Machine-learning estimates, not calculations

Fm-3m ScSe(100) on Fm-3m NiSi2(111) by surrogate r2SCAN+rVV10 → ideal work of separation 1.66 J/m2